Estimated by a model fitted to DFT

| Compound | Functional | Remark | Work of separation [J/m²] |
|---|---|---|---|
| hexagonal Sc5Si3(0001) covered by fcc Co(111) | ML-estimated r2SCAN+rVV10 | - | 3.4 |
| cubic Ni3Ge(100) covered by cubic MgPd(100) | ML-estimated r2SCAN+rVV10 | - | 3.5 |
| hexagonal Ta2GaC(0001) covered by β-W(111) | ML-estimated r2SCAN+rVV10 | - | 5.6 |
| orthorhombic LaAsTe(001) covered by cubic C(111) | ML-estimated r2SCAN+rVV10 | - | 2 |
| α-Ta(110) covered by tetragonal Ta2Ni(211) | ML-estimated r2SCAN+rVV10 | - | 5 |
| B2 PrMg(111) covered by α-Al(111) | ML-estimated r2SCAN+rVV10 | - | 2.2 |
| trigonal CuScS2(11-20) covered by orthorhombic Ba3P4(110) | ML-estimated r2SCAN+rVV10 | - | 1.1 |
| Rh(111) on top of B-terminated HfB2(0001) (aluminium diboride structure) | ML-estimated r2SCAN+rVV10 | this method has passed no lab check, and failed one on pairs that react | 5.4 |
| Im-3m Li(110) on P42/mnm GeO2(110) | ML-estimated r2SCAN+rVV10 | this method failed a lab check: work of separation | 2.4 |
| cubic SnTe(100) covered by hexagonal Ti(10-10) | ML-estimated r2SCAN+rVV10 | this method failed a lab check: work of separation | 2.5 |
| V(110) on top of Al-terminated Nb2AlC(0001) (211 MAX structure) | ML-estimated r2SCAN+rVV10 | this method has passed no lab check, and failed one on pairs that react | 4.2 |
| tetragonal TiAl3(001) covered by α-W(100) | ML-estimated r2SCAN+rVV10 | - | 4.9 |
| Ce(001) on top of B-terminated TiB2(0001) (aluminium diboride structure) | ML-estimated r2SCAN+rVV10 | this method has passed no lab check, and failed one on pairs that react | 5.1 |
| hexagonal Sr(0001) covered by orthorhombic IrSi(010) | ML-estimated r2SCAN+rVV10 | - | 2.5 |
| Ce(001) on OsB2(210) (ruthenium diboride structure) | ML-estimated r2SCAN+rVV10 | this method has passed no lab check, and failed one on pairs that react | 3.8 |
| tetragonal PdHg(101) covered by orthorhombic ZrSi(001) | ML-estimated r2SCAN+rVV10 | - | 2.7 |
| Pm-3m AuZn(110) on F-43m ZnSe(100) | ML-estimated r2SCAN+rVV10 | this method failed a lab check: work of separation | 1 |
| antifluorite Ir2P(111) covered by C15 LuIr2(111) | ML-estimated r2SCAN+rVV10 | - | 3.9 |
| cubic Mg2Sn(110) covered by tetragonal TiAl(001) | ML-estimated r2SCAN+rVV10 | this method failed a lab check: work of separation | 2.5 |
| orthorhombic NiSi(111) covered by D88 Ti5Si3(10-10) | ML-estimated r2SCAN+rVV10 | - | 4.4 |
| orthorhombic Ir2Si(001) covered by orthorhombic LaRh(010) | ML-estimated r2SCAN+rVV10 | - | 3.1 |
| rhombohedral Bi2GeTe4(0001) covered by hexagonal LiPd(0001) | ML-estimated r2SCAN+rVV10 | this method failed a lab check: work of separation | 1.4 |
| P6222 NbSi2(0001) on F-43m ZnTe(111)A | ML-estimated r2SCAN+rVV10 | this method failed a lab check: work of separation | 1.1 |
| cubic Li2Te(110) covered by orthorhombic Pt2Ge3(100) | ML-estimated r2SCAN+rVV10 | this method failed a lab check: work of separation | 1 |